A fitted model's guesses:

With ML-r²SCAN+rVV10, we obtain for IrN₂F₃ in P1, No. 1 an estimated gap slope with log volume of 0.01 eV.